Machine-learning estimates, not calculations

According to estimated r²SCAN+rVV10, R-3c Ti2O3(0001) on I4/mcm Ta2Si(112) has a work of separation (WoS) of 3.31 J/m^2.
At the estimated r²SCAN+rVV10 level, P4/mmm CoPt(101) on Pm-3m TlCl(110) (remark: this method failed a lab check: work of separation) shows a work of separation (WoS) of 0.82 J/m^2.
At the estimated r²SCAN+rVV10 level, Fe2P-type Pd₂Si (101̄0) on a hexagonal Pm (0001) substrate shows a work of separation (WoS) of 3.58 J/m^2.
At the estimated r²SCAN+rVV10 level, hexagonal LiO (101̄2) on a tetragonal Ba₂PbO₄ (001) substrate shows a work of separation (WoS) of 1.15 J/m^2.
At the estimated r²SCAN+rVV10 level, Fm-3m LiBr(100) on P41212 MgAs4(100) shows a work of separation (WoS) of 0.22 J/m^2.
At the estimated r²SCAN+rVV10 level, orthorhombic perovskite SrNbO₃ (010) on a tetragonal PaAs₂ (001) substrate shows a work of separation (WoS) of 1.87 J/m^2.
According to estimated r²SCAN+rVV10, cubic Ba₃SnO (110) on a hexagonal Zr₅Si₃ (101̄0) substrate has a work of separation (WoS) of 2.11 J/m^2.
According to estimated r²SCAN+rVV10, cubic ZrN (100) on a tetragonal InGaAs₂ (001) [zincblende (100)] substrate (remark: this method failed a lab check: work of separation) has a work of separation (WoS) of 1.2 J/m^2.
According to estimated r²SCAN+rVV10, Fm-3m ErAs(100) on P-4m2 AlGaAs2(100) [zincblende (110)] (remark: this method failed a lab check: work of separation) has a work of separation (WoS) of 0.84 J/m^2.
At the estimated r²SCAN+rVV10 level, cubic V₃Si (110) on a tetragonal ZrAl₃ (001) substrate shows a work of separation (WoS) of 3.76 J/m^2.
At the estimated r²SCAN+rVV10 level, tetragonal CuAlSe₂ (110) on a B3 BeTe (110) substrate shows a work of separation (WoS) of 1.17 J/m^2.
At the estimated r²SCAN+rVV10 level, hexagonal Ta₃AlC₂ (0001) on a cubic Nb₃Sn (110) substrate shows a work of separation (WoS) of 4.66 J/m^2.
According to estimated r²SCAN+rVV10, tetragonal InGaAs₂ (100) [zincblende (110)] on a monoclinic MgWO₄ (110) substrate has a work of separation (WoS) of 0.4 J/m^2.
At the estimated r²SCAN+rVV10 level, Cmcm V2B3(010) on I4/mmm TaNi2(001) shows a work of separation (WoS) of 5.05 J/m^2.
At the estimated r²SCAN+rVV10 level, cubic YMg (110) on a trigonal Ti₂O (011̄1) substrate shows a work of separation (WoS) of 2.26 J/m^2.
According to estimated r²SCAN+rVV10, hexagonal Y₅Ge₃ (0001) on a tetragonal Ta₂Si (112) substrate has a work of separation (WoS) of 2.88 J/m^2.